Learned estimates of DFT results

[ML-DFT-r2SCAN] Cd3Sc24La8Si20As (R3m, #160): imaginary relative permittivity (2nk) at 633 nm = 18.2
[ML-DFT-r2SCAN] AgCuSc (I4mm, #107): imaginary relative permittivity (2nk) at 633 nm = 17.3
[ML-DFT-r2SCAN] Pd18NiZn4Al7Ca7 (P2_13, #198): imaginary relative permittivity (2nk) at 633 nm = 13.7
[ML-DFT-r2SCAN] Fe2Tc3Si2 (R3m, #160): imaginary relative permittivity (2nk) at 633 nm = 32.6
[ML-DFT-r2SCAN] Ba3InGe2 (R-3m): imaginary relative permittivity (2nk) at 633 nm = 14.1
[ML-DFT-r2SCAN] Sr2NiCuP2 (P-6m2): imaginary relative permittivity (2nk) at 633 nm = 7.1
[ML-DFT-r2SCAN] AlHfGe (P2_1/c, #14): imaginary relative permittivity (2nk) at 633 nm = 23.9
[ML-DFT-r2SCAN] In2CuEu (Cmcm, #63): imaginary relative permittivity (2nk) at 633 nm = 19.7
[ML-DFT-r2SCAN] As3PtMn2 (P4/mmm, #123): imaginary relative permittivity (2nk) at 633 nm = 19.8
[ML-DFT-r2SCAN] Pd35Ga11Cd28Al5 (Imm2, #44): imaginary relative permittivity (2nk) at 633 nm = 13.0
[ML-DFT-r2SCAN] Y4N3 (I4/mmm, #139): imaginary relative permittivity (2nk) at 633 nm = 4.9
[ML-DFT-r2SCAN] SrLa3Al8Pt12 (Cmcm): imaginary relative permittivity (2nk) at 633 nm = 15.3
[ML-DFT-r2SCAN] Mg7Fe3CuPd2Au (Immm): imaginary relative permittivity (2nk) at 633 nm = 16.2
[ML-DFT-r2SCAN] Sc10Y5Ra9Se16S8 (R-3m, #166): imaginary relative permittivity (2nk) at 633 nm = 2.8
[ML-DFT-r2SCAN] ScTiIrNi (F-43m): imaginary relative permittivity (2nk) at 633 nm = 11.6
[ML-DFT-r2SCAN] PtTmP (P-6m2, #187): imaginary relative permittivity (2nk) at 633 nm = 13.3
[ML-DFT-r2SCAN] CuTh2 (I4/mcm, #140): imaginary relative permittivity (2nk) at 633 nm = 27.3
[ML-DFT-r2SCAN] BrMg9Zn3 (C2/m, #12): imaginary relative permittivity (2nk) at 633 nm = 19.2
[ML-r²SCAN+rVV10] Y2GeBi (Cmcm, #63): imaginary relative permittivity (2nk) at 633 nm = 13.9
[ML-DFT-r2SCAN] Au2Rh2Sc2Mg5Ba2 (C2/c, #15): imaginary relative permittivity (2nk) at 633 nm = 15.1
[ML-DFT-r2SCAN] Zn6HfY (P4/mmm, #123): imaginary relative permittivity (2nk) at 633 nm = 18.8
[ML-DFT-r2SCAN] LaAu (Pnma): imaginary relative permittivity (2nk) at 633 nm = 13.4
[ML-DFT-r2SCAN] Rh7Al (Fm-3m): imaginary relative permittivity (2nk) at 633 nm = 25.4
[ML-DFT-r2SCAN] Co2Ni (P6_3/mmc, #194): imaginary relative permittivity (2nk) at 633 nm = 25.6